A fitted model's guesses for real and hypothetical materials (not first-principles results)

With ML-r2SCAN and r2SCAN+rVV10, we obtain for triclinic Sr$_6$PdPo$_5$ (P-1) a maximum polar LO phonon wavenumber of 150 cm^-1.
Calculations on KSmO2 (P63/mmc) with ML-DFT (r2SCAN) yield a mean polar LO phonon energy of 58.4 meV.
Calculations on Pb(001) on TiO2(110) (brookite structure) with ML-r2SCAN+rVV10 (remark: this method failed a lab check) yield a work of adhesion W$_{ad}$ (at most 2γ_metal) of 0.50 J/m^2.
Calculations on Ge2MnSiS5 (P1) with ML-DFT (r2SCAN) yield an elastic tensor component C$_{66}$ of 19.7 GPa.
With ML-DFT (r2SCAN), we obtain for orthorhombic Ru$_4$Au$_3$Ge (Pmmm) a reflectivity at the dip of 56.3 %.
With ML-DFT (r2SCAN), we obtain for cubic ThPtTe (F-43m) a polaron mass for holes of 0.39 m_e.
With ML-hybrid DFT (HSE06), we obtain for CuMn2AlSe4 (I-42m) an index of refraction of 2.42.
With ML-r2SCAN shifted to the HSE06 gap, we obtain for rhombohedral Cs$_2$SrNb$_6$Cl$_{18}$ (R-3) an ordinary index n$_o$ at 589 nm (E ⊥ c) of 2.18.
Calculations on cubic La$_{16}$Ni$_{28}$Ge$_{21}$As$_3$ (Im-3m) with ML-DFT (r2SCAN) yield a spin polarization at the Fermi level of -2 %.
With ML-r2SCAN+rVV10, we obtain for Ta$_2$AlC(0001) deposited on NaCl(100) a d$_{min}$ (film–substrate) of 2.71 Å.
Calculations on YbRhSn2 (Cmcm) with ML-DFT (r2SCAN) yield an elastic tensor component C$_{12}$ of 54 GPa.
With ML-hybrid DFT (HSE06), we obtain for CaScTi2Mn2AgSe9 (P-1) an estimated E$_g$^SOC of 0.95 eV.